Rough figures, taken from calculations and perturbed at random.

Result for Mo0.25W0.75Se2 on HfS2 (remark: this method failed a lab check: barrier for holes), approximate r²SCAN+rVV10 with HSE06 band edges level, VBM of HfS$_2$ relative to Mo$_{0.25}$W$_{0.75}$Se$_2$: -1.59 eV.
The table lists the approximate r²SCAN+rVV10 with HSE06 band edges VBM of WTeSe relative to HfSeS for the HfSeS/WTeSe vdW heterojunction (remark: this method failed a lab check: barrier for holes) as about 0.2 eV.
In the approximate r²SCAN+rVV10 with HSE06 band edges description of InOBr on ZnPS3 (remark: this method failed a lab check: barrier for holes), the VBM of ZnPS$_3$ relative to InOBr is about 1.1 eV.
Entry for the W$_{0.25}$Mo$_{0.75}$Se$_2$/MoTe$_2$ vdW heterojunction (remark: this method failed a lab check: barrier for holes): approximate r²SCAN+rVV10 with HSE06 band edges VBM of MoTe$_2$ relative to Mo$_{0.75}$W$_{0.25}$Se$_2$ = about 0.45 eV.
According to approximate r²SCAN+rVV10 with HSE06 band edges, the VBM of MoSe$_2$ relative to ZrNI for the ZrNI/MoSe$_2$ vdW heterojunction (remark: this method failed a lab check: barrier for holes) equals -0.38 eV.
Checked the approximate r²SCAN+rVV10 with HSE06 band edges VBM of WS$_2$ relative to MoSeTe for the MoSeTe/WS$_2$ vdW heterojunction (remark: this method failed a lab check: barrier for holes) and got -1.19 eV.
Going by approximate r²SCAN+rVV10 with HSE06 band edges, the VBM of WSe$_2$ relative to BiBrTe for the BiBrTe/WSe$_2$ vdW heterojunction (remark: this method failed a lab check: barrier for holes) should be 0.7 eV.
The approximate r²SCAN+rVV10 with HSE06 band edges number for the VBM of SbI$_3$ relative to ZrNCl of ZrNCl on SbI3 (remark: this method failed a lab check: barrier for holes) is about 1.3 eV.
The VBM of MoS$_2$ relative to BiTeI for the BiTeI/MoS$_2$ vdW heterojunction (remark: this method failed a lab check: barrier for holes), according to approximate r²SCAN+rVV10 with HSE06 band edges, is about 0.18 eV.
[approximate r²SCAN+rVV10 with HSE06 band edges] The VBM of ZrNI relative to WSe$_2$ for the WSe$_2$/ZrNI vdW heterojunction (remark: this method failed a lab check: barrier for holes) is about -0.4 eV.
Note on the LaOCl/ZnPS$_3$ vdW heterojunction (remark: this method failed a lab check: barrier for holes): VBM of ZnPS$_3$ relative to LaOCl with approximate r²SCAN+rVV10 with HSE06 band edges is 1.6 eV.
The entry for the arsenene/SnSe vdW heterojunction (remark: this method failed a lab check: barrier for holes) records the approximate r²SCAN+rVV10 with HSE06 band edges VBM of SnSe relative to arsenene as 0.78 eV.
Entry for SnSe2 on MoSe2 (remark: this method failed a lab check: barrier for holes): approximate r²SCAN+rVV10 with HSE06 band edges VBM of MoSe$_2$ relative to SnSe$_2$ = 0.7 eV.
For a system consisting of PbO on BiITe (remark: this method failed a lab check: barrier for holes), the approximate r²SCAN+rVV10 with HSE06 band edges VBM of BiITe relative to PbO is 0.16 eV.
Method: approximate r²SCAN+rVV10 with HSE06 band edges; property: VBM of GaS relative to BN; structure: BN on GaS (remark: this method failed a lab check: barrier for holes); value: -0.21 eV.
For the SnS$_2$/GeI$_2$ vdW heterojunction (remark: this method failed a lab check: barrier for holes), the VBM of GeI$_2$ relative to SnS$_2$ expected from approximate r²SCAN+rVV10 with HSE06 band edges is about 1.36 eV.
Applied to the InSe/PtSSe vdW heterojunction (remark: this method failed a lab check: barrier for holes), approximate r²SCAN+rVV10 with HSE06 band edges gives the VBM of PtSSe relative to InSe as 1.0 eV.
The short answer is that the approximate r²SCAN+rVV10 with HSE06 band edges VBM of PdSe$_2$ relative to SiH for SiH on PdSe2 (remark: this method failed a lab check: barrier for holes) is -0.6 eV.
